Every entry in this file is a machine-learned estimate of what the listed functional would return, not a calculated or measured result. Some random noise has been added.

Note that the ML-predicted r2SCAN work of separation (relaxed, with the impurity staying on whichever surface gives the lower energy) for IrO2(100) (rutile structure) covered first with Si at an areal density of 7.1 nm^-2 and then with Au(001) (remark: not checked against measurements) is about 0.6 J/m2.
For the relaxed interfacial work of separation for a layer of Ba(110) on a substrate of Zr-ended ZrB2(0001) (aluminium diboride structure) with F at 1.33 monolayer coverage sandwiched between them (remark: not checked against measurements), the ML-predicted r2SCAN value is about 1.0 J/m2.
Note that the ML-predicted r2SCAN relaxed work of separation (cost per unit area of detaching the film, with the impurity on the more favourable face) for an interface holding N at 0.35 monolayer coverage between Ir(111) and TiN(110) (rock salt structure) (remark: not checked against measurements) is about 2.3 J/m2.
For Au(111)/rock salt-type NbN(001) with 9.4 atoms/nm² of O between film and substrate (remark: this method has passed no lab check, and failed one on pairs that react), the ML-predicted r2SCAN+rVV10 work of separation (relaxed separated slabs minus the joined interface, per unit area, with the impurity on its preferred side) is 0.84 J/m².
In ML-predicted r2SCAN, the relaxed separation energy per unit area associated with Au(111) on RhSi(001) (FeSi structure) with O at 0.87 monolayer coverage where the two meet (remark: not checked against measurements) is 0.3 J/m2.
The interfacial work of separation (both surfaces relaxed, impurity retained by the one that binds it more strongly) obtained with ML-predicted r2SCAN for the Rh(001)/spinel-type ZnGa2O4(001) stack with an amount of S equivalent to 0.30 ML between the layers (remark: not checked against measurements) is 0.2 J/m2.
We consider a layer of Re(0001) on a substrate of anti-anatase-type Mo2N(001) with 5.5e14 Ti atoms per square centimetre sandwiched between them (remark: this method has passed no lab check, and failed one on pairs that react), for which the ML-predicted r2SCAN+rVV10 relaxed separation energy per unit area is 3.4 J/m2.
The relaxed separation work (lower of the values for leaving the impurity on the film or on the substrate) that ML-predicted r2SCAN+rVV10 assigns to rhombohedral perovskite-type LaAlO3(11-20) coated with Ir(001), with 2.5 atoms of Cl per square nanometre at the boundary (remark: this method failed a lab check: a work of adhesion's change between two substrates) is 0.7 J/m2.
For the relaxed adhesion energy (work per area to split the interface, minimized over which surface keeps the impurity) for the W(110)/Ta-ended tungsten carbide-type TaN(0001) interface with O impurities at 2.1e14 cm⁻² (remark: not checked against measurements), the ML-predicted r2SCAN value is about 5.7 J/m².
